{"formula": "amorphous silicon aluminum oxynitride (Al/(Si+Al) = 0.45, N/(N+O) = 0.32)", "xc": "an ML model of a learned potential", "mass density ρ_m [g cm⁻³]": 2.76}
{"formula": "gold(111)/diniobium carbide (01−12) (anti-CdI2 type) interface", "xc": "ML-r²SCAN+rVV10", "remark": "this method failed a lab check", "ideal work of separation (W_sep) [J/m²]": 3.28}
{"formula": "nickel", "sg": "Fm-3m, #225", "case": "dilute limit of Ag doping", "xc": "ML-r2SCAN", "solution enthalpy referenced to the pure solute element [eV]": 1.27}
{"formula": "RaMgSi₂C₃N₃", "sg": "P-4m2, #115", "xc": "ML-r2SCAN", "E_f [eV atom⁻¹]": -0.60}
{"formula": "La2Cu4Ge3Si", "sg": "P-4m2", "xc": "ML-r2SCAN", "predicted band-gap energy [eV]": 0.00}
{"formula": "Fm-3m barium oxide (100)/Fm-3m strontium sulfide (100) interface", "xc": "ML-r²SCAN+rVV10 with HSE06 band edges", "E_v(BaO) - E_v(SrS) [eV]": -0.14}
{"formula": "NdPdAu", "sg": "F-43m", "xc": "ML-r2SCAN", "shear modulus μ [GPa]": 20.5}
{"formula": "amorphous Si71Al12B11Mg6 oxide", "xc": "ML-r²SCAN with HSE06's shift", "remark": "a learned potential made the glass; this method failed a lab check", "predicted Tauc optical gap [eV]": 7.19}
{"formula": "Sc3PdAl3Ge2", "sg": "P-62m", "xc": "ML-r2SCAN", "predicted band-gap energy [eV]": 0.00}
{"formula": "TeBrO3F5", "sg": "P21/c", "xc": "ML-r²SCAN+rVV10", "shear modulus μ [GPa]": 9.2}
{"formula": "La₂Sb", "sg": "I4/mmm, #139", "case": "Sb_La + La_Sb antisite pair, charge: 0", "xc": "ML-r2SCAN", "formation energy of a close antisite pair [eV]": 3.66}
{"formula": "HfTa₄Re₅", "sg": "P4/mmm, #123", "case": "(110) surface plane", "xc": "ML-r2SCAN", "surface energy per unit area [J/m²]": 3.27}